Li2AgRuF8 (space group Cmmm)
functional: ML-r2SCAN meta-GGA
energy separation to the next conduction band of the same spin: 0.21 eV

Al1 Mg3 Rh4 Y16 (space group #160)
functional: ML-r2SCAN meta-GGA
real dielectric function ε_1(633 nm): -2.1

Hg17Cl15 (space group Fd-3m)
functional: ML-r2SCAN meta-GGA
zero-point energy: 17.9 meV per atom

Br1 Ce1 H1 O1 (space group #62)
functional: ML-r2SCAN meta-GGA
electronic zero-frequency reflectivity R(0): 0.152

Al10 C7 N1 Sn4 Ta2 (space group #164)
functional: ML-r2SCAN meta-GGA
ε″ (interband, 5 eV): 9.9

Ga1 O3 Sm1 (space group #167), at a temperature of 300 K
functional: ML-r2SCAN meta-GGA
lattice thermal conductivity (k_L): 3.14 W/mK

C22H34N2Mo2O20 (space group #2)
functional: ML-r2SCAN+rVV10
predicted dE_g/d ln V: 0.77 eV

Na3CeV2S6 (space group C2/m)
functional: ML-r2SCAN meta-GGA
m_h* (DOS): 6.7 m_0

Hf7 Nb2 S8 Ti14 (space group #4)
functional: ML-r2SCAN meta-GGA
wavelength of the dip in reflectivity: 481 nm

C10H16N4O7Sn (space group #4)
functional: ML-r2SCAN+rVV10 shifted to the HSE06 gap
ideal solar cell efficiency for a 0.5 μm thick absorber with direct absorption only: 0.1 %

Ca6 O8 Ta1 (space group #225)
functional: ML-r2SCAN meta-GGA
heat capacity per unit mass at constant volume and 298 K: 0.561 J g⁻¹ K⁻¹

Ca4 O5 Zn1 (space group #189)
functional: ML-r2SCAN meta-GGA
cohesive energy per atom: 5.18 eV/atom